Estimates for ideal, clean interfaces

[surrogate r2SCAN+rVV10] tetragonal TaMoN(001) on tetragonal KInTe2(211) (remark: this method failed a lab check: work of separation): ideal work of separation (W_sep) = 0.8 J m-2